# ML estimates for known or invented materials

Calculations on Fe45Co32B23 glass with ML-r²SCAN (remark: a learned potential made the glass) yield an energy of formation from the elements of 0.00 eV atom⁻¹.

With ML-r2SCAN+rVV10, we obtain for amorphous Si56As19Te25 (remark: a learned potential made the glass) an energy of formation from the elements of 0.09 eV atom⁻¹.

With ML-r2SCAN+rVV10, we obtain for amorphous 44.9Al2O3·43.5GeO2·11.6SiO2 (remark: a learned potential made the glass) an energy of formation from the elements of -2.68 eV atom⁻¹.

With ML-r2SCAN+rVV10, we obtain for amorphous 47.1B2O3·52.9BaO (remark: a learned potential made the glass) an energy of formation from the elements of -2.88 eV atom⁻¹.

With ML-r2SCAN+rVV10, we obtain for amorphous Si6Sb10Te71S13 (remark: a learned potential made the glass) an energy of formation from the elements of 0.00 eV atom⁻¹.

With ML-r2SCAN+rVV10, we obtain for amorphous 44.5Ta2O5·37.3Ga2O3·18.2TeO2 (remark: a learned potential made the glass) an energy of formation from the elements of -2.49 eV atom⁻¹.

Calculations on amorphous Ga36Sn7Te57 with ML-r2SCAN+rVV10 (remark: a learned potential made the glass) yield an energy of formation from the elements of -0.26 eV atom⁻¹.

Calculations on amorphous 43SiO2·37ZnO·20ZrO2 with ML-r2SCAN+rVV10 (remark: a learned potential made the glass) yield an energy of formation from the elements of -2.71 eV atom⁻¹.